* triclinic Al₅Fe₁₆Rh (space group P1): ML-r2SCAN meta-GGA lowest principal unscreened plasma frequency 3.91 eV
* orthorhombic Al₄LaNi₂Sc (space group Amm2): ML-r2SCAN meta-GGA universal anisotropy factor AU 1.00
* orthorhombic Au₂IrN (space group Immm), neutral V(N): ML-r2SCAN meta-GGA M_tot(with vacancy) − M_tot(pristine) 0.002 μ_B
* orthorhombic Pt₆Si₅Tl₅Zr₄ (space group Ibam): ML-r2SCAN meta-GGA solar absorptance αs (opaque) 45.5 %
* orthorhombic MnO₆Pt₂Rh (space group Cmmm): ML-r²SCAN+U product of resistivity and electron mean free path along the least favourable axis 95 ×10⁻¹⁶ Ω m²
* Ba4RaMn2MoO12 (space group R3m): ML-r²SCAN+U θD (from mean phonon frequency) 591 K
* triclinic C₈H₃In₂Br₄MnO₃ (space group P1̄): ML-r²SCAN+rVV10 shifted to the HSE06 gap energy at which direct absorption first reaches 1 per micrometre 3.13 eV
* triclinic NaSScSe (space group P1̄): ML-r²SCAN+rVV10 estimated direct gap Eg^dir 2.28 eV
* orthorhombic ScSe₂Tl (space group Immm), (011) facet: ML-r²SCAN+rVV10 direction-averaged surface stress (tensile positive) 0.25 N/m
* triclinic FH₁₂N₇O₃S₈ (space group P1̄): ML-r²SCAN+rVV10 shifted to the HSE06 gap birefringence (λ = 589 nm) 0.29
* Ba4Al8AgSnPt3Au3 (space group P63mc): ML-r2SCAN meta-GGA imaginary part of the interband dielectric function at 1.5 eV 21.1
* orthorhombic BaHf₃N₇Np (space group Imm2): ML-r²SCAN + SOC linear-in-k valence-band spin-splitting parameter 0.1447 eV Å